Estimated by a model fitted to DFT

{"formula": "Fm-3m Au(100) on Immm Na2PtO2(010)", "xc": "estimated r2SCAN+rVV10", "remark": "this method failed a lab check: work of separation", "interface separation energy [J/m^2]": 1.3}
{"formula": "Pm-3m Pd3Sn(110) on R-3m Ba3V2O8(01-12)", "xc": "estimated r2SCAN+rVV10", "remark": "this method failed a lab check: work of separation", "interface separation energy [J/m^2]": 0.94}